Estimates from a network trained on simulations for real and hypothetical materials

[an ML model of a dielectric-dependent hybrid+SOC] LaAlO3/PbTiO3 on PbHf0.5Ge0.5O3(001) (remark: this method failed a lab check): hole barrier from the first layer into the second = -1.0 eV
[an ML model of a dielectric-dependent hybrid+SOC] Ca₀.₅Pb₀.₅Zr₀.₂₅Ti₀.₇₅O₃/AgNbO₃ interface, pseudomorphic on AgNbO₃(001) (remark: this method failed a lab check): hole barrier from the first layer into the second = 0.5 eV
[ML-PBEsol] Au₂Th₈As₃Se₅ (space group I4/mmm): resistivity at 300 K = 32 μΩ cm
[ML-r2SCAN] Fe2VGa (space group Fm-3m): plasma frequency = 2.7 eV
[ML-r2SCAN+rVV10] Ge₃Bi₄O₁₂ (space group P42₁2): estimated band gap = 3.8 eV
[ML-r2SCAN+rVV10] CuPd(110) on MgAl2O4(001) (spinel structure) (remark: this method failed a lab check): work of separation = 0.9 J/m²
[ML-HSE06] C16H15CdClBr2O2S (space group P-1): estimated band gap = 4.1 eV
[ML-HSE06] Cu₂GaFeO₄ (space group P-3m1), (10-10) surface, from the bulk band edges: ionization potential = 5.9 eV
[ML-r2SCAN+rVV10] 1L-GaS on a Nb(110) electrode: unrelaxed work of separation = 4.6 J/m²
[ML-HSE06+SOC] AlSb/In₀.₄₃₇₅Al₀.₅₆₂₅As₀.₉₃₇₅Sb₀.₀₆₂₅ interface, pseudomorphic on In₀.₀₆₂₅Al₀.₉₃₇₅Sb(001) (remark: this method failed a lab check): electron barrier from the first layer into the second = -0.9 eV
[ML-r2SCAN] Sc₄Si (space group Fm-3m), (110) surface: work function = 3.3 eV
[ML-HSE06 on a learned potential's paths] Cu₂CoZnS₄ (space group I-42m), vacancy-mediated copper self-diffusion, ion charge: 1, path: the easiest: migration barrier = 0.9 eV